README: all listed values are machine-learned estimates of what the stated method would give and should not be cited as calculations or measurements. Some random noise has been added.

In the case of a single Mn interstitial and As on the Si sublattice side by side in Si2N2O (Cmc21), the binding energy (neutral pair relative to its separate neutral parts, positive if bound) from estimated HSE06 is 1.8 eV.
The estimated HSE06 result for the binding energy (drop in energy from two distant neutral defects to one neutral pair) of the nearest-neighbour configuration of one Zn atom in place of a host Mo atom and the La-on-Mo substitution in bulk 2H-MoS2 is about 0.75 eV.
Within estimated r2SCAN, the interface segregation energy (lowest-energy interface site minus semiconductor bulk site) for C substituting for Ge at the interface between Y (hcp) and Ge(001) (remark: an idealized interface) comes to -1.9 eV.
The estimated HSE06 data give the binding energy for TiO2 (P42/mnm) containing an extra Cu atom between lattice sites and the N_O substitutional defect as nearest neighbours (remark: all defects neutral) as 2.7 eV.
For a system consisting of an interstitial Ta atom at the amorphous Y0.8Al0.2O1.5/Si(001) interface (remark: an idealized interface; a learned potential made the glass), the estimated r2SCAN energy of segregation (dopant at the optimal interface site minus dopant in the semiconductor) is -1.0 eV.
Estimated pair stabilization energy (energy saved by combining two neutral defects into a neutral complex) for substitutional Ru on the Si site as a nearest neighbour of the Mn-on-Ge substitution in SiGe (F-43m) (estimated HSE06): 1.3 eV.
In this work, the defect binding energy (pair and separate parts all uncharged, positive means bound) for the nearest-neighbour pair of the Ta-on-Ge substitution and Te at a site normally held by O in rutile GeO2 at the estimated HSE06 level is -1.86 eV.
